{"formula": "Nb₆Si₂C", "sg": "P4̄m2", "xc": "ML-r²SCAN", "shear modulus μ [GPa]": 106}
{"formula": "Au(111) [Fm3̄m]/SrCN₂(112̄0) [R3̄m] interface", "xc": "ML-r2SCAN+rVV10 with HSE06 band edges", "remark": "this method failed a lab check", "Schottky barrier Φ_n [eV]": 3.00}
{"formula": "Li₉NO₃", "sg": "Pm3̄m", "xc": "ML-r²SCAN", "electronic dielectric constant": 3.35}
{"formula": "AgMg(110) on ZnO(101̄0)", "xc": "ML-r2SCAN+rVV10", "remark": "this method failed a lab check", "W_sep [J/m^2]": 1.60}
{"formula": "monolayer SnSe on Sn(101)", "xc": "ML-r2SCAN+rVV10 with HSE06 band edges", "remark": "this method failed a lab check", "Schottky barrier Φ_n [eV]": 0.74}
{"formula": "a-Ta₀.₄₈Hf₀.₃Si₀.₁₂Y₀.₁O₂.₁₉", "xc": "ML-r2SCAN+rVV10", "remark": "a learned potential made the glass", "mass density (ρ) [g/cc]": 7.33}
{"formula": "junction between Zn₀.₀₆₂₅Cd₀.₉₃₇₅S₀.₀₆₂₅Se₀.₉₃₇₅ and Al₀.₆₂₅Ga₀.₃₇₅As₀.₁₈₇₅Sb₀.₈₁₂₅ (substrate: In₀.₇₅Al₀.₂₅As(110))", "xc": "ML-HSE06 with spin–orbit coupling", "remark": "this method failed a lab check", "valence band offset E_v(Zn₀.₀₆₂₅Cd₀.₉₃₇₅S₀.₀₆₂₅Se₀.₉₃₇₅) − E_v(Al₀.₆₂₅Ga₀.₃₇₅As₀.₁₈₇₅Sb₀.₈₁₂₅) [eV]": -1.26}
{"formula": "Ti₄N₅", "sg": "I4/m", "case": "N diffusion via vacancies, path: the easiest", "xc": "ML-r2SCAN on a learned potential's paths", "E_mig [eV]": 2.36}